Q: What does ML-r2SCAN+rVV10 give for a neutral S vacancy defect (Vac_S) in C2InSY4 in C222_1 (S-rich conditions)?
A: The formation enthalpy is 5.3 eV.

Q: What does ML-r²SCAN give for a neutral O vacancy defect (Vac_O) in silver tantalate (AgTaO3) in P2_1/m (O-rich conditions)?
A: The formation enthalpy is 4.1 eV.

Task: estimate the ML-r²SCAN result for a neutral O vacancy defect (Vac_O) in Bi3O6Y in R3c (O-rich conditions).
Answer: formation enthalpy 3.4 eV

Task: estimate the ML-r2SCAN+U result for a neutral O vacancy defect (Vac_O) in Mg8Mo8O27 in P-4m2 (O-rich conditions).
Answer: formation enthalpy 4.4 eV

Task: estimate the ML-r2SCAN+rVV10 result for a neutral Ag vacancy defect (Vac_Ag) in AgCoGaInTe4 in I-4 (Ag-rich conditions).
Answer: formation enthalpy 0.3 eV

Q: What does ML-r2SCAN+rVV10 give for a neutral Se vacancy defect (Vac_Se) in InSbSc4SeSi in C222 (Se-rich conditions)?
A: The formation enthalpy is 4.8 eV.

Q: What does ML-r2SCAN+rVV10 give for a neutral Se vacancy defect (Vac_Se) in Se7WZr2 in P-3m1 (Se-rich conditions)?
A: The formation enthalpy is 1.7 eV.

Q: What does ML-r²SCAN give for a neutral B vacancy defect (Vac_B) in B6Ba3O16Si2 in P-1 (B-rich conditions)?
A: The formation enthalpy is 9.4 eV.

Task: estimate the ML-r²SCAN result for a neutral Mo vacancy defect (Vac_Mo) in molybdenum monoboride (MoB) in P-6m2 (Mo-rich conditions).
Answer: formation enthalpy 2.5 eV

Task: estimate the ML-r2SCAN+rVV10 result for a neutral Cl vacancy defect (Vac_Cl) in Ag3Au3Br2Cl4Cs12 in P2_1 (Cl-rich conditions).
Answer: formation enthalpy 4.4 eV

Task: estimate the ML-r²SCAN result for a neutral Hf vacancy in Hf2ZrZn3 in P3m1 (Hf-rich).
Answer: formation enthalpy 2.4 eV

Q: What does ML-r²SCAN give for a neutral In vacancy defect (Vac_In) in CaGeIn in C2/m (In-rich conditions)?
A: The formation enthalpy is 0.8 eV.

Q: What does ML-r2SCAN+rVV10 give for a neutral O vacancy defect (Va_O) in C10H8CuN2O6V2 in P-1 (O-rich conditions)?
A: The formation enthalpy is 3.8 eV.

Task: estimate the ML-r²SCAN result for a neutral N vacancy defect (Vac_N) in La3N11Ti6 in P4bm (N-rich conditions).
Answer: formation enthalpy 2.0 eV

Q: What does ML-r2SCAN+rVV10 give for a neutral Hg vacancy defect (Vac_Hg) in Be7HgSe8 in F-43m (Hg-rich conditions)?
A: The formation enthalpy is 1.6 eV.

Task: estimate the ML-r²SCAN result for a neutral Co vacancy defect (Vac_Co) in Co5Ga7La in Imm2 (Co-rich conditions).
Answer: formation enthalpy 0.6 eV

Q: What does ML-r²SCAN give for a neutral Ni vacancy in Ni2InSn in Pmmn (Ni-rich)?
A: The formation enthalpy is 0.6 eV.

Q: What does ML-r²SCAN give for a neutral Ge vacancy defect (Vac_Ge) in Ga2GeSr2 in C2/m (Ge-rich conditions)?
A: The formation enthalpy is 1.9 eV.

Task: estimate the ML-r²SCAN result for a neutral I vacancy in Al13TiO7I9 in Pm (I-rich).
Answer: formation enthalpy 2.7 eV

Task: estimate the ML-LDA result for a neutral N vacancy defect (Vac_N) in Hf2N2TlZr in P6_3/mmc (N-rich conditions).
Answer: formation enthalpy 4.1 eV

Task: estimate the ML-r²SCAN result for a neutral O vacancy defect (Va_O) in LaO8VZr2 in I-42m (O-rich conditions).
Answer: formation enthalpy 4.9 eV

Task: estimate the ML-r²SCAN result for a neutral Al vacancy defect (Vac_Al) in Al3Pd2 in P-3m1 (Al-rich conditions).
Answer: formation enthalpy 2.3 eV

Q: What does ML-r²SCAN give for a neutral Mo vacancy defect (Vac_Mo) in Be2Mo2N12Y6Zn in Pna2_1 (Mo-rich conditions)?
A: The formation enthalpy is 7.2 eV.

Q: What does ML-r²SCAN give for a neutral Se vacancy defect (Vac_Se) in Cr4InIrSe8 in F-43m (Se-rich conditions)?
A: The formation enthalpy is 2.4 eV.

Q: What does ML-r²SCAN give for a neutral S vacancy defect (Vac_S) in Mg4S3Te in Pmn2_1 (S-rich conditions)?
A: The formation enthalpy is 4.7 eV.

Task: estimate the ML-r²SCAN result for a neutral O vacancy defect (Vac_O) in O12RaSr3Ti4 in P4/mmm (O-rich conditions).
Answer: formation enthalpy 4.8 eV

Q: What does ML-r²SCAN give for a neutral O vacancy defect (Vac_O) in Be2O4Ti in P4_322 (O-rich conditions)?
A: The formation enthalpy is 6.3 eV.

Q: What does ML-r2SCAN+U give for a neutral O vacancy defect (Vac_O) in gadolinium titanium niobate (GdTiNbO6) in P2_1/c (O-rich conditions)?
A: The formation enthalpy is 5.9 eV.

Q: What does ML-r²SCAN give for a neutral N vacancy defect (Vac_N) in GaN6Pa3 in Cmc2_1 (N-rich conditions)?
A: The formation enthalpy is 2.5 eV.

Task: estimate the ML-r²SCAN result for a neutral Se vacancy defect (Vac_Se) in CdCu2SeSnTe3 in Cm (Se-rich conditions).
Answer: formation enthalpy 2.0 eV

Task: estimate the ML-PBEsol result for a neutral O vacancy in Gd2Pt2O7 in Fd-3m (O-rich).
Answer: formation enthalpy 3.0 eV

Q: What does ML-r²SCAN give for a neutral O vacancy defect (Vac_O) in CoLiMn4O8 in R3m (O-rich conditions)?
A: The formation enthalpy is 3.6 eV.